# Estimates from a network trained on simulations

| Compound | Space group | Case | Method | Remark | Result |
|---|---|---|---|---|---|
| Sr₃ZnCu₂As₄O₁₆ | P2₁ | - | ML-r2SCAN+U | - | me* 16 m_0 |
| CoAsAlO₄ | P4₁ | - | ML-DFT-HSE06 | - | ion-clamped dielectric constant 3.7 |
| Nd3Y2Co10Si3Au3 | R3m | - | ML-DFT-r2SCAN | - | electron-phonon resistivity at 300 K 85 uOhm cm |
| Sb3AsSe6 | P21/m | - | ML-GW (G0W0 from HSE06) | - | predicted E_gap 0.5 eV |
| Sr3TeSe2 | P-3m1 | (10-10) surface | ML-DFT-r2SCAN | - | ionisation energy 3.9 eV |
| Ti(0001) [P6₃/mmc]/Ca₃SiO(100) [Pnma] Schottky contact | - | - | ML-r2SCAN+rVV10 with HSE06 band edges | this method failed a lab check | electron Schottky barrier 0.6 eV |
| Gd7Rh3 | P63mc | (10-10) surface | ML-DFT-r2SCAN | - | surface formation energy 1.0 J/m^2 |
| MgSe₂(100) [Pa3̄]/GaS(0001) [P6₃/mmc] | - | - | ML-r2SCAN+rVV10 | this method failed a lab check | ideal work of separation (W_sep) 0.2 J/m^2 |